README: all listed values are machine-learned estimates of what the stated method would give and should not be cited as calculations or measurements. Some random noise has been added.

Method: estimated r2SCAN; property: segregation energy per dopant atom; structure: one S atom in an interstitial position at the interface of Si(110) with an overlayer of Nb3Pt (relaxed from COD 1538015) (remark: an idealized interface); value: -2.22 eV.
Method: estimated r2SCAN; property: bulk-to-interface transfer energy (dopant energy at the best interface site minus that in the semiconductor); structure: the Co interstitial at the interface of Ge(001) with an overlayer of Zr2Si (relaxed from COD 2310931) (remark: an idealized interface); value: about -2.4 eV.
Estimated HSE06 puts the pair dissociation energy (energy needed to split the neutral pair into isolated neutral defects) for the 1NN complex of an interstitial Cu atom with Re on the Ge sublattice in germanium at 1.3 eV.
System: the vacancy-dopant cluster CAs3V in Ge (Fd-3m); functional: estimated HSE06; overall cluster binding energy (all species neutral, positive when more stable than the fully separated parts): 4.9 eV.
Checked the estimated HSE06 pair binding energy (energy of the isolated neutral defects minus that of the neutral pair) for Ag on the Si sublattice adjacent to an interstitial Nb atom in 4H-SiC and got 4.76 eV.
Turning to B-ended aluminium diboride-type HfB2(0001) coated with Sb(0001), with H impurities at 6.9e14 cm⁻² at the boundary (remark: not checked against measurements), the estimated r2SCAN interfacial work of separation amounts to 0.0 J/m².
Entry for the CuAu(101)/LiF(001) (rock salt structure) stack with 3.8e14 Cr atoms per square centimetre between the layers (remark: not checked against measurements): estimated r2SCAN relaxed work of separation = about 0.7 J/m2.
For a system consisting of K(110) in contact with TaN-ended tungsten carbide-type TaN(10-11) across an interface containing 3.2 atoms/nm² of Al (remark: this method has passed no lab check, and failed one on pairs that react), the estimated r2SCAN+rVV10 work of separation (relaxed, with the impurity staying on whichever surface gives the lower energy) is 1.2 J/m².
What does estimated r2SCAN give for the best-site segregation energy (interface minus semiconductor interior) of B on a host lattice site at an interface site in the Cr/Si(001) stack (remark: an idealized interface)? -0.75 eV.
In estimated HSE06, the binding energy associated with the Re_Ge substitutional defect paired with B occupying one Ge site at nearest-neighbour distance in SiGe, ordered as zinc blende (the real alloy is random) (remark: all defects neutral) is about 0.23 eV.
We report the estimated r2SCAN film-substrate work of separation (including relaxation, with the impurity remaining on the surface where it is more stable) for the Sn(100)/C49-type TiSi2(010) stack with 8.0 Cr atoms per square nanometre between the layers (remark: not checked against measurements) as 2.6 J/m2.
The interstitial detachment energy (cost of moving the added interstitial far from the cluster, all species neutral) obtained with estimated HSE06 for the defect in silicon made by adding a single Mn interstitial to a cluster of three Mg substituted next to a vacancy is 2.53 eV.
Note on a pair of adjacent defects in SiGe comprising Zn on the Ge sublattice and the Zn-on-Ge substitution: pair dissociation energy (energy needed to split the neutral pair into isolated neutral defects) with estimated HSE06 is 0.8 eV.
In estimated r2SCAN+rVV10, the interfacial work of separation (both surfaces relaxed, impurity retained by the one that binds it more strongly) associated with the Ir(111)/GeO2(0001) (quartz structure) boundary decorated with 6.0 atoms/nm² of S (remark: this method failed a lab check: a work of adhesion's change between two substrates) is 0.40 J/m².
In this work, the neutral-pair binding energy for As at a site normally held by Si paired with an extra Ni atom between lattice sites at nearest-neighbour distance in ZrSiO4 at the estimated HSE06 level is 1.4 eV.
